Estimates for ideal, clean interfaces

According to ML-estimated r2SCAN+rVV10, ZrS$_{2}$(0001) (P$\bar{3}$m1)/Bi$_{2}$Te$_{3}$(0001) (R$\bar{3}$m) has a work of separation per unit area of 0.23 J m-2. At the ML-estimated r2SCAN+rVV10 level, TaN(10$\bar{1}$0) (P$\bar{6}$m2)/Nb$_{3}$B$_{2}$(100) (P4/mbm) shows a work of separation per unit area of 3.16 J m-2. At the ML-estimated r2SCAN+rVV10 level, P4/mmm FePt(001) on P-3m1 AgScSe2(10-12) (remark: this method failed a lab check: work of separation) shows a work of separation per unit area of 2.34 J m-2. At the ML-estimated r2SCAN+rVV10 level, P-3m1 BaMg2Sb2(0001) on Fm-3m SrS(100) shows a work of separation per unit area of 0.78 J m-2. At the ML-estimated r2SCAN+rVV10 level, Sr(001) bonded to FeB-type TiSi(110) (remark: this method has passed no lab check, and failed one on pairs that react) shows an interface separation energy of 1.53 J m-2. At the ML-estimated r2SCAN+rVV10 level, Fm-3m Th(100) on I4/mmm Pa(110) shows a work of separation per unit area of 2.46 J m-2. According to ML-estimated r2SCAN+rVV10, Rh(001) bonded to fluorite-type NiSi$_{2}$(111) (remark: this method has passed no lab check, and failed one on pairs that react) has an interface separation energy of 4.68 J m-2. According to ML-estimated r2SCAN+rVV10, YIr$_{2}$(110) (Fd$\bar{3}$m)/ZnSnSb$_{2}$(110) (I$\bar{4}$2d) (remark: this method failed a lab check: work of separation) has a work of separation per unit area of 2.72 J m-2. At the ML-estimated r2SCAN+rVV10 level, RuAl(110) on TaC(110) (rock salt structure) (remark: this method has passed no lab check, and failed one on pairs that react) shows an interface separation energy of 4.53 J m-2. According to ML-estimated r2SCAN+rVV10, Cmcm NbB(001) on P6/mmm LaGa2(0001) has a work of separation per unit area of 3.02 J m-2. According to ML-estimated r2SCAN+rVV10, ScAl$_{3}$(100) (Pm$\bar{3}$m)/LaLuO$_{3}$(001) (Pnma) (remark: this method failed a lab check: work of separation) has a work of separation per unit area of 1.71 J m-2. At the ML-estimated r2SCAN+rVV10 level, Fd-3m LaPt2(110) on P6422 TaSi2(10-10) shows a work of separation per unit area of 2.89 J m-2. At the ML-estimated r2SCAN+rVV10 level, CuAlTe$_{2}$(001) (I$\bar{4}$2d)/Pb$_{2}$O$_{3}$(10$\bar{1}$) (P2$_{1}$/c) shows a work of separation per unit area of 0.43 J m-2. At the ML-estimated r2SCAN+rVV10 level, Bi(01$\bar{1}$2) (R$\bar{3}$m)/LaVO$_{4}$(010) (P2$_{1}$/c) (remark: this method failed a lab check: work of separation) shows a work of separation per unit area of 0.26 J m-2. At the ML-estimated r2SCAN+rVV10 level, Tl(0001) (P6$_{3}$/mmc)/CsGeI$_{3}$(11$\bar{2}$0) (R3m) (remark: this method failed a lab check: work of separation) shows a work of separation per unit area of 0.25 J m-2. According to ML-estimated r2SCAN+rVV10, Ag(100) (Fm$\bar{3}$m)/RuB$_{2}$(110) (Pmmn) has a work of separation per unit area of 2.54 J m-2. According to ML-estimated r2SCAN+rVV10, BaPd(010) (Cmcm)/Hf$_{2}$Si(211) (I4/mcm) has a work of separation per unit area of 1.71 J m-2. According to ML-estimated r2SCAN+rVV10, NbPd$_{3}$(001) (I4/mmm)/BaTiO$_{3}$(100) (P4mm) (remark: this method failed a lab check: work of separation) has a work of separation per unit area of 2.87 J m-2. According to ML-estimated r2SCAN+rVV10, Pd$_{7}$Se$_{2}$(001) (P2$_{1}$/c)/LaAlO$_{3}$(01$\bar{1}$2) (R$\bar{3}$c) (remark: this method failed a lab check: work of separation) has a work of separation per unit area of 1.62 J m-2. According to ML-estimated r2SCAN+rVV10, Zr$_{5}$Si$_{3}$(0001) (P6$_{3}$/mcm)/LaH$_{2}$(111) (Fm$\bar{3}$m) has a work of separation per unit area of 1.91 J m-2. At the ML-estimated r2SCAN+rVV10 level, NiAl(110) (Pm$\bar{3}$m)/NdB$_{6}$(111) (Pm$\bar{3}$m) shows a work of separation per unit area of 1.98 J m-2. At the ML-estimated r2SCAN+rVV10 level, Pm-3m LiTl(111) on R-3m Y2C(0001) shows a work of separation per unit area of 1.8 J m-2. At the ML-estimated r2SCAN+rVV10 level, Pd$_{3}$Te$_{2}$(021) (Cmcm)/CaZn$_{2}$P$_{2}$(0001) (P$\bar{3}$m1) (remark: this method failed a lab check: work of separation) shows a work of separation per unit area of 1.21 J m-2. At the ML-estimated r2SCAN+rVV10 level, SmRh(110) (Pm$\bar{3}$m)/GeO$_{2}$(01$\bar{1}$1) (P3$_{1}$21) (remark: this method failed a lab check: work of separation) shows a work of separation per unit area of 3.09 J m-2. At the ML-estimated r2SCAN+rVV10 level, I4/mmm Sr3Ti2O7(001) on Pm-3m CsBr(100) shows a work of separation per unit area of 0.23 J m-2. According to ML-estimated r2SCAN+rVV10, Rh(100) (Fm$\bar{3}$m)/TaB(111) (Cmcm) has a work of separation per unit area of 5.82 J m-2. According to ML-estimated r2SCAN+rVV10, Ce(111) bonded to rutile-type RuO$_{2}$(110) (remark: this method has passed no lab check, and failed one on pairs that react) has an interface separation energy of 5.13 J m-2. At the ML-estimated r2SCAN+rVV10 level, P-3m1 Sb2Te(0001) on I4/mcm Nb5Ge3(211) shows a work of separation per unit area of 2.09 J m-2. According to ML-estimated r2SCAN+rVV10, LaS(100) (Fm$\bar{3}$m)/ZrSi$_{2}$(001) (Cmcm) has a work of separation per unit area of 1.43 J m-2. At the ML-estimated r2SCAN+rVV10 level, NiAl(110) bonded to rock salt-type ZrN(001) (remark: this method has passed no lab check, and failed one on pairs that react) shows an interface separation energy of 2.36 J m-2. According to ML-estimated r2SCAN+rVV10, Hf$_{3}$Si$_{2}$(100) (P4/mbm)/RuP$_{2}$(010) (Pnnm) (remark: this method failed a lab check: work of separation) has a work of separation per unit area of 3.05 J m-2. At the ML-estimated r2SCAN+rVV10 level, CuZn(110) bonded to TiO$_{2}$(101) (anatase type) (remark: this method failed a lab check: a work of adhesion's change between two substrates) shows an interface separation energy of 0.76 J m-2.